Ge0.875Sn0.125/Al0.375Ga0.625As (substrate: Si0.5Ge0.5(001)) was studied in ML-HSE06 + SOC (remark: this method failed a lab check), where its VBO (Ge0.875Sn0.125 − Al0.375Ga0.625As) equals 1.1 eV.
Within ML-r²SCAN, crystalline Ir3Hf on top of HfO2, interfacial oxygen 2 nm⁻² (remark: a learned potential made the glass; this method failed a lab check) is found to have an effective work function of 4.6 eV.
Se on Br's site in Li2MgBr4 [Cmmm] was studied in ML-r²SCAN with HSE06 band edges (remark: further charges may be stable), where its (1+/0) thermodynamic transition level above the valence band edge equals 1.5 eV.
trigonal cadmium platinum niobium selenide (CdPtNb3Se12) [P312, #149] was studied in ML-HSE06+D3, where its formation energy from the elements equals -0.7 eV atom⁻¹.
SrRhAgAs [P4/nmm] was studied in ML-r²SCAN, where its electron-phonon resistivity at 300 K equals 30 μΩ cm.
Within ML-r²SCAN, monoclinic InSb3O9 [P21/c, #14] is found to have a formation energy from the elements of -1.6 eV atom⁻¹.
Within ML-r²SCAN+rVV10, the As(01-12)/ML MoS2 contact is found to have an unrelaxed work of separation W_sep of 0.4 J/m^2.
Within ML-r²SCAN, monoclinic intermetallic Sr2Mg13ScGa4 [C2/m, #12] is found to have an estimated band-gap energy of 0.0 eV.
Within ML-RPBE, the (1 1 1) surface plane of cubic copper iridium oxide (CuIrO4) [Fd-3m, #227] is found to have an oxygen adsorption energy calculated with the RPBE functional of 2.7 eV.
the rhombohedral intermetallic Co2Pt3 (01-12) surface [R-3m, #166] was studied in ML-r²SCAN, where its E_surf equals 1.8 J/m^2.
Within ML-HSE06 + SOC, In0.3125Al0.6875P/Al0.25Ga0.75As (substrate: GaAs(110)) (remark: this method failed a lab check) is found to have a CBO (Al0.25Ga0.75As − In0.3125Al0.6875P) of 0.1 eV.
the Fm-3m Fe3Al(110)/R-3c Al2O3(01-12) interface was studied in ML-r²SCAN+rVV10 (remark: this method failed a lab check), where its work per unit area to separate the interface into two free surfaces equals 1.5 J/m^2.
Within ML-r²SCAN+rVV10, rhombohedral neodymium tungsten telluride (NdW6Te8) [R-3, #148] is found to have a K0 of 74 GPa.
Within ML-r²SCAN, a Zn_In center in cubic indium oxide (In2O3) [Ia-3, #206] (remark: further charges may be stable) is found to have a (0/1−) thermodynamic transition level above the valence band edge of 1.1 eV.
A neutral Va_Mg center in orthorhombic barium magnesium tin selenide (BaMg2SnSe4) [Ama2, #40] (Mg-rich) was studied in ML-r²SCAN, where its defect formation energy equals 3.8 eV.
Within ML-DD-r²SCANH with spin-orbit coupling, triclinic VCoBiAt2Ru [P1, #1] is found to have an estimated band-gap energy of 0.6 eV.